None of the values below was calculated or measured; each is a machine-learned estimate of what the named method would yield. Some random noise has been added.

When Si on a lattice site neighboring an Ag interstitial (Si_Ge–Agᵢ) in diamond-cubic germanium is treated with ML-hybrid DFT (HSE06), the binding energy of the complex for neutral defects (energy released on pairing) is -0.2 eV.
As for an extra Ag atom between lattice sites at the plane of contact between Hf5Ga3 and Si(100) (remark: an idealized interface), the dopant segregation energy (best interface site relative to the semiconductor interior, negative if the interface is preferred) with ML-DFT (r2SCAN) comes out at about -2.86 eV.
What does ML-hybrid DFT (HSE06) give for the binding energy Eb (neutral defects, positive means attraction) of Mg on Si's site next to Se on Si's site in diamond cubic Si (Fd-3m)? 2.7 eV.
Estimated relaxed film-substrate work of separation for ScB2(10-11) covered first with 13.1 Zr atoms per square nanometre and then with In(101) (remark: this method has passed no lab check, and failed one on pairs that react) (ML-r2SCAN+rVV10): 2.83 J m⁻².
Turning to a single Mn interstitial sitting between the Cu2As film and the Si(100) surface (remark: an idealized interface), the ML-DFT (r2SCAN) solute segregation energy (energy with the dopant at its preferred interface site less that with it in the semiconductor) amounts to -0.9 eV.
With the ML-DFT (r2SCAN) functional, the bulk-to-interface transfer energy (dopant energy at the best interface site minus that in the semiconductor) for the Ni_i defect at the interface that Si(110) forms with HfN (remark: an idealized interface) works out to -1.5 eV.
For the relaxed film-substrate work of separation for Ru(0001) in contact with corundum-type In2O3(0001) across an interface containing Cl at a coverage of 2/3 ML (remark: not checked against measurements), the ML-DFT (r2SCAN) value is about 0.2 J m⁻².
The separation energy per unit area (after relaxation, impurity kept on the side that minimizes the energy) that ML-DFT (r2SCAN) assigns to Cu(111) on TiN(110) with 9.5e14 C atoms per square centimetre trapped beneath the film (remark: not checked against measurements) is 1.92 J m⁻².
Evaluating the E_b for neutral defects (isolated defects minus complex) for a manganese-on-scandium substitution neighboring a sodium-on-scandium substitution in cubic Sc2O3 with ML-hybrid DFT (HSE06) gives 1.45 eV.
[ML-DFT (r2SCAN)] The film-substrate work of separation (including relaxation, with the impurity remaining on the surface where it is more stable) for Sr(001) on YSi(010) with 2.38 ML of Si between them (remark: not checked against measurements) is 1.41 J m⁻².
Here the Eb (isolated defects minus complex) for neutral defects for the oxygen–chromium complex (O_i–Cr_i) in zinc-blende SiGe (F-43m, cubic, ordered mixed crystal) is given by ML-hybrid DFT (HSE06) as 0.7 eV.
ML-r2SCAN+rVV10 predicts the separation energy per unit area (after relaxation, impurity kept on the side that minimizes the energy) for Cu(001) on Si2N2O(010) with 8.7e14 H atoms per square centimetre trapped beneath the film (remark: this method failed its lab check) to be about 1.52 J m⁻².
Estimated pairing energy for neutral pair from neutral constituents (positive if bound) for a complex of bromine at the nitrogen position and palladium at the gallium position in wurtzite GaN (P6₃mc, hexagonal) (ML-hybrid DFT (HSE06)): 2.45 eV.
Going by ML-hybrid DFT (HSE06), the pair binding strength (energy by which the neutral pair lies below its separate neutral constituents) for a single Sb atom replacing S paired with the Mo adatom at nearest-neighbour distance in 1L-WS2 should be about 1.6 eV.
